| Formula | Symmetry | System | Theory | Remark | Result |
|---|---|---|---|---|---|
| ordered Al0.5In0.5P3O9 | Cc, #9 | - | ML-HSE06 | - | predicted band-gap energy 6.6 eV |
| Na3BiO3 | I-43m, #217 | V_Bi | ML-r2SCAN with HSE06 band edges | further charges may be stable | E(0/+1) - E_VBM 1.2 eV |